Estimated by a model fitted to DFT

At the estimated HSE06 level, interstitial H next to interstitial Zn in wurtzite ZnO (P63mc) shows a binding energy (positive if they attract) (Fermi level at the valence band's top) of -0.88 eV.

At the ML-estimated HSE06 level, the Cu–vacancy complex (Cu(i)–V(Hf)) in ordered Hf0.5Zr0.5O2 (No. 7) (ordered alloy structure) (remark: shallow levels aren't counted) shows a transition level above valence band (-1/-2) of 1.74 eV.

At the ML-predicted HSE06 level, the Ga–Al complex (Ga(B)–Al(B)) in h-BN (No. 194) shows a binding energy (positive if they attract) (Al_B(0) + Ga_B(0) → Al_B–Ga_B(0)) of -0.1 eV.

According to surrogate r²SCAN, Ge diffusing interstitially in fluorite-type CaF2 (+4 charge state) has a migration barrier of 2.39 eV.

At the estimated HSE06 level, a vacancy of O next to interstitial Na in hexagonal La2O3 (P-3m1) (remark: shallow levels aren't counted) shows a transition level above valence band (+1/-1) of 4.77 eV.

At the surrogate HSE06 level, the Zn–Nb complex (Zn(Mo)–Nb(Mo)) in 2H-MoS2 shows a binding energy (positive if they attract) (Nb_Mo(-1) + Zn_Mo(-2) → Nb_Mo–Zn_Mo(-3)) of -0.9 eV.

At the estimated HSE06 level, the Li–Fe complex (Li(Ga)–Fe(Ga)) in zinc blende GaSb shows a binding energy (positive if they attract) (between neutral defects) of -0.02 eV.

At the estimated HSE06 level, the Sr–Si complex (Sr(Hf)–Si(Hf)) in HfSiO4 (No. 141) (remark: shallow levels aren't counted) shows a transition level above valence band (0/-1) of 1.31 eV.

According to surrogate HSE06, the F–Cr complex (F(i)–Cr(i)) in diamond cubic Si has a binding energy (positive if they attract) (Fermi level at mid-gap) of 0.59 eV.

At the ML-estimated HSE06 level, the vacancy–Y complex (V(Ga)–Y(Ga)) in hexagonal GaN (remark: shallow levels aren't counted) shows a transition level above valence band (-1/-2) of 1.8 eV.

According to ML-predicted r²SCAN, Fe migration by the interstitial mechanism in BeO (P63mc) (wurtzite, charge +3) has a migration barrier of 1.86 eV.

According to ML-predicted HSE06, B on Al's site next to Hf on Al's site in rhombohedral LaAlO3 (R-3c) (remark: shallow levels aren't counted) has a transition level below conduction band (+1/-1) of 0 eV.